These calculated values have been blurred a little, so none is exact

1. wurtzite GaN, magnesium substituting for gallium paired with oxygen substituting for nitrogen: approximate HSE06 binding energy (positive if they attract) (Fermi level at the conduction band's bottom) 0.97 eV
2. anatase TiO2, Mg_Ti-H_i pair: approximate HSE06 binding energy at E_F = mid-gap 0.87 eV
3. Hf0.5Zr0.5O2 in hafnia's polar orthorhombic form, with Hf and Zr in alternate (001) planes, N on O's site next to Ta on Hf's site: approximate HSE06 (remark: some electrons of N_O–Ta_Hf(-5) may be the host's own; N_O–Ta_Hf(-5) may not be converged; some electrons of Ta_Hf(-4) may be the host's own) defect-pair binding energy for N_O(-1) + Ta_Hf(-4) → N_O–Ta_Hf(-5) -0.5 eV
4. baddeleyite-type HfO2, complex of tin on the hafnium site and a Sr_Hf substitution: approximate HSE06 (remark: the host may rearrange around Sn_Hf–Sr_Hf(0); the host may rearrange around Sr_Hf(0)) binding energy associated with Sn_Hf(0) + Sr_Hf(0) → Sn_Hf–Sr_Hf(0) 0.3 eV
5. β-Si3N4 in P63/m, complex of a vacancy on the silicon site and an oxygen interstitial: approximate HSE06 (remark: v_Si–O_i can rearrange into a lower defect; v_Si can rearrange into a lower defect) reaction energy gain for v_Si(0) + O_i(+1) + 2 h⁺ → v_Si–O_i(+3) 4.13 eV
6. 2H-MoS2, nearest-neighbour pair of a single P atom replacing S and one Cl atom in place of a host S atom: approximate HSE06 neutral complex dissociation energy 1.16 eV
7. diamond, P replacing a C atom paired with Sn at a C site: approximate HSE06 (remark: P_C–Sn_C(-1) may not be converged) stabilization energy of the pair in P_C(0) + Sn_C(0) + e⁻ → P_C–Sn_C(-1) -1.05 eV
8. zinc-blende SiGe, complex of P replacing a Si atom and P in place of one Si atom, an ordered alloy: approximate HSE06 (remark: P_Si–P_Si can rearrange into a lower defect; P_Si(+1) can rearrange into a lower defect) E_B (neutral) 0.1 eV
9. diamond cubic Si, Sb_Si-V_Si pair: approximate HSE06 complex binding energy for total charge +1 1.11 eV
10. sapphire (Al2O3), nearest-neighbour pair of the Hf_Al substitutional defect and the C_O substitutional defect: approximate HSE06 binding energy (positive if they attract) (C_O(+1) + Hf_Al(+1) → C_O–Hf_Al(+2)) 0.16 eV
11. zircon, ZrSiO4, complex of lanthanum at a zirconium site and a vacancy on the oxygen site: approximate HSE06 pair binding energy for a Fermi level at the host's own trapped electron's level -0.39 eV
12. HfSiO4 in I41/amd, nearest-neighbor pair of N at an O site and substitutional F on the O sublattice: approximate HSE06 charge-conserving binding energy for F_O(+1) + N_O(+1) → F_O–N_O(+2) 0.03 eV
13. wurtzite AlN in P63mc, Ga occupying one Al site adjacent to O occupying one N site: approximate HSE06 association energy for Ga_Al(0) + O_N(-1) → Ga_Al–O_N(-1) 1 eV
14. m-ZrO2, nearest-neighbour configuration of a single La atom replacing Zr and a single Ge atom replacing Zr: approximate HSE06 binding energy when E_F lies at the conduction band's bottom -0.44 eV
15. alpha-quartz SiO2 in P3221, Al on Si's site next to As on Si's site: approximate HSE06 energy gain upon Al_Si(-1) + As_Si(-1) → Al_Si–As_Si(-2) -0.72 eV
16. 4H-SiC, substitutional Mg on the Si site and substitutional Ge on the Si site on neighbouring sites: approximate HSE06 binding energy with pair and constituents neutral 0.29 eV
17. CuAu-type InGaAs2, Zn on the Ga sublattice paired with the C_As substitutional defect at nearest-neighbour distance, an ordered alloy: approximate HSE06 binding energy when E_F lies at mid-gap -0.3 eV
18. cubic GaAs, Ga-on-As substitution and O at a site normally held by As on neighbouring sites: approximate HSE06 pair binding energy (Ga_As(-2) + O_As(+1) → Ga_As–O_As(-1)) 0.75 eV
19. β-Ga2O3, substitutional Sn on the Ga site with N substituting for O as its nearest neighbour: approximate HSE06 association energy for N_O(+1) + Sn_Ga(+1) → N_O–Sn_Ga(+2) -0.39 eV
20. zinc-blende GaP, S on P's site next to a vacancy of P: approximate HSE06 (remark: S_P–v_P(-2) can rearrange into a lower defect; S_P–v_P can rearrange into a lower defect; v_P(-3) can rearrange into a lower defect; v_P can rearrange into a lower defect; a lower state of v_P(-3) may be missing) association energy for S_P(+1) + v_P(-3) → S_P–v_P(-2) 1.14 eV
21. crystalline InGaZnO4, with Ga and Zn ordered in rows, Li substituting for Zn beside F at an O site: approximate HSE06 binding energy when E_F lies at the conduction band's bottom 0.71 eV
22. rhombohedral LaAlO3 in R-3c, first-neighbour pair formed by F substituting for O and the N_O substitutional defect: approximate HSE06 (remark: the host may rearrange around F_O–N_O(+3); the host may rearrange around N_O(+2)) complex binding energy, F_O(+1) + N_O(+2) → F_O–N_O(+3) 0.11 eV
23. rutile GeO2 in P42/mnm, nearest-neighbour configuration of N at a site normally held by O and the Al_Ge substitutional defect: approximate HSE06 binding energy of the pair in charge state -2 -1.18 eV
24. wurtzite ZnO, In on Zn's site next to In on Zn's site: approximate HSE06 binding energy evaluated at mid-gap -0.3 eV
25. bixbyite Y2O3, nearest-neighbour pair of the F-on-O substitution and the V_O defect: approximate HSE06 binding energy (positive if they attract) (F_O(+1) + v_O(+2) → F_O–v_O(+3)) -0.18 eV
26. bulk 2H-WSe2, Mo on W's site next to P on Se's site: approximate HSE06 binding energy (positive if they attract) (Fermi level at mid-gap) -0.06 eV
27. germanium, interstitial F next to interstitial F: approximate HSE06 binding energy (positive if they attract) (F_i(-1) + F_i(-1) → F_i–F_i(-2)) -0.1 eV
28. h-BN in P63/mmc, 1NN complex of O at a site normally held by N with N substituting for B: approximate HSE06 energy gain upon N_B(0) + O_N(0) → N_B–O_N(0) 3.88 eV
29. tetragonal SrTiO3, H_i defect directly beside the Na-on-Sr substitution: approximate HSE06 (remark: sensitive to the host's soft mode; the perfect host can distort, which the reference lacks) binding energy associated with Na_Sr(-1) + H_i(+1) → Na_Sr–H_i(0) 0.27 eV
30. sphalerite ZnSe, complex of lithium at a zinc site and nitrogen at a selenium site: approximate HSE06 binding energy (positive if they attract) (between neutral defects) 0.06 eV
31. CaF2 in Fm-3m, Y at a site normally held by Ca and the Na-on-Ca substitution on neighbouring sites: approximate HSE06 (remark: the host may rearrange around Na_Ca–Y_Ca(-2); the host may rearrange around Y_Ca(-1)) charge-conserving binding energy for Na_Ca(-1) + Y_Ca(-1) → Na_Ca–Y_Ca(-2) -0.4 eV
32. 2H-WS2, Ta_W-H_i pair: approximate HSE06 pair binding energy for a Fermi level at the valence band's top 1 eV